## melt-quenched amorphous B:H (85 at.% B and 15 at.% H, 2.269 g/cm3)
ML-r²SCAN results
remark: a learned potential made the glass
low-frequency dielectric constant: 15.0

## melt-quenched amorphous Hf–Al–La–O–N (14.8 at.% Hf, 12.9 at.% Al, 11.3 at.% La, 51.2 at.% O and 9.8 at.% N)
ML-r²SCAN results
remark: a learned potential made the glass
low-frequency dielectric constant: 18.5

## melt-quenched amorphous ZrSbTeS (atomic ratio Zr:Sb:Te:S = 6:10:73:11)
ML-r²SCAN results
remark: a learned potential made the glass
low-frequency dielectric constant: 35.8

## melt-quenched amorphous SiB2.524N1.238 (1.882 g/cm3)
ML-r²SCAN results
remark: a learned potential made the glass
low-frequency dielectric constant: 10.8

## melt-quenched amorphous SiTeSe (atomic ratio Si:Te:Se = 24:72:4)
ML-r²SCAN results
remark: a learned potential made the glass
low-frequency dielectric constant: 14.3

## melt-quenched amorphous Si–Sr–O–N (28.4 at.% Si, 10.5 at.% Sr, 48.9 at.% O and 12.2 at.% N)
ML-r²SCAN results
remark: a learned potential made the glass
low-frequency dielectric constant: 7.7

## melt-quenched amorphous Zn36.1In5.6Ge2.8Si1.9O53.7
ML-r²SCAN results
remark: a learned potential made the glass
low-frequency dielectric constant: 12.3

## melt-quenched amorphous Hf–Al–Zr–La–O–N (19.5 at.% Hf, 11.4 at.% Al, 4 at.% Zr, 1.8 at.% La, 55.6 at.% O and 7.6 at.% N)
ML-r²SCAN results
remark: a learned potential made the glass
low-frequency dielectric constant: 18.0

## amorphous B88Hf6Ga6 oxide
ML-r²SCAN results
remark: a learned potential made the glass
low-frequency dielectric constant: 4.37

## amorphous Se58Si27Sn8Zr7 oxide
ML-r²SCAN results
remark: a learned potential made the glass
low-frequency dielectric constant: 8.0

## amorphous Sb39Ni37Bi24 oxide
ML-r²SCAN results
remark: a learned potential made the glass
low-frequency dielectric constant: 17.3

## melt-quenched amorphous WAsSe (atomic ratio W:As:Se = 30:44:26)
ML-r²SCAN results
remark: a learned potential made the glass
low-frequency dielectric constant: 15.8